Surrogate-model predictions

According to ML-predicted r2SCAN+rVV10, a film of RuB2(110) on BiOI(001) (remark: this method failed a lab check: work of separation) has a separation work of 0.36 J m-2. At the ML-predicted r2SCAN+rVV10 level, Ir(111) bonded to SnO2(101) (remark: this method failed a lab check: a work of adhesion's change between two substrates) shows an ideal work of separation (W_sep) of 2.04 J m-2.